ML-r2SCAN+rVV10 with HSE06 band edges gives titanium nitride (001) on top of matlockite-structured lanthanum oxybromide (001) an electron barrier of 0.5 eV.
ML-r2SCAN+rVV10 gives amorphous La63Te16Bi13Al8 oxide (remark: a learned potential made the glass) a formation energy of -2.9 eV/atom.
ML-HSE06 hybrid DFT predicts that PbScBO4 (space group Pnma) has an estimated band gap of 4.4 eV.
ML-r2SCAN+rVV10 with HSE06 band edges predicts that an orthorhombic Pd2B(010) contact to cubic aluminum antimonide (110), coincidence cell 2 (remark: this method failed a lab check) has an electron barrier of 1.1 eV.